- copper manganese ruthenium oxide CuMn2RuO6 (Fmm2): ML-r2SCAN+U saturation magnetisation μ_0M_s 0.520 T